These notes report only estimates from a machine-learned model of what the named methods would give, not calculations or measurements. Some random noise has been added.

The ML-HSE06 prediction for the pair binding energy (energy of the isolated neutral defects minus that of the neutral pair) of a complex of the N_Si substitutional defect and one Hf atom in an interstitial position at nearest-neighbour separation in SiGe (F-43m) is 3.0 eV.
With ML-HSE06, the pairing energy (isolated neutral defects minus neutral pair, positive if bound) for an extra Zr atom between lattice sites and the Si_W substitutional defect on neighbouring sites in bulk 2H-WS2 is 1.9 eV.
With ML-HSE06, the pair binding energy (neutral charge states, negative if unbound) for the Pt interstitial next to the Ti_i defect in HfZrO4 is 0.9 eV.
Our ML-HSE06 estimate of the defect-pair binding energy for Ag on the Si sublattice in the first coordination shell of Sb at a site normally held by Ge in SiGe, ordered as zinc blende (the real alloy is random) (remark: all defects neutral) is about 1.6 eV.
The ML-r2SCAN value of the segregation energy (energy change on moving the dopant from inside the semiconductor to its most stable interface site) for Bi at a site normally held by Si at the interface of Si(001) with an overlayer of Hf (remark: an idealized interface) is -1.35 eV.
ML-HSE06 puts the interstitial binding energy (relative to the existing neutral cluster and a distant neutral interstitial, positive if bound) for a single S3V defect in germanium with interstitial Cu attached at 2.0 eV.
Evaluating the total cluster binding energy for the dopant-decorated vacancy Te3AsV in germanium (remark: all defects neutral) with ML-HSE06 gives 8.45 eV.
Checked the ML-HSE06 defect-defect binding energy for one Ti atom in an interstitial position and N substituting for O in adjacent positions in the hexagonal La2O3 lattice (remark: all defects neutral) and got about 4.8 eV.
Property: interstitial-to-cluster binding energy; system: the Hf interstitial added to a single N3V defect in Si (remark: all defects neutral); ML-HSE06 value: 2.37 eV.
Density functional theory with ML-HSE06 puts the neutral binding energy (referenced to the two isolated neutral defects, positive if pairing is favoured) for the first-neighbour pair formed by a single Hf vacancy and Fe occupying one Hf site in HfSiO4 (I41/amd) at about 1.38 eV.
The ML-r2SCAN segregation energy for S at an interstitial site at the interface of SiGe(001) with an overlayer of NiGa (remark: an idealized interface) is -1.73 eV.
What does ML-r2SCAN give for the interface segregation energy of a substitutional Be atom where TiSb meets Si(001) (remark: an idealized interface)? about -2.31 eV.
If ML-r2SCAN is used for interstitial W at the interface that Si(001) forms with Sb (remark: an idealized interface), the resulting minimum segregation energy (interface minus semiconductor interior, at the most favourable site) is -0.6 eV.
In this work, the pair dissociation energy (energy needed to split the neutral pair into isolated neutral defects) for a single Ga atom replacing Ge and Cl at a site normally held by Ge side by side in Ge (Fd-3m) at the ML-HSE06 level is 1.5 eV.
